Machine-learning estimates, not calculations

With ML-predicted HSE06, we obtain for a single Fe interstitial with a single Fe atom replacing Hf as its nearest neighbour in ferroelectric orthorhombic HfO2 (remark: shallow levels aren't counted) a location of ε(+2/+1) above the valence band edge of 2.07 eV.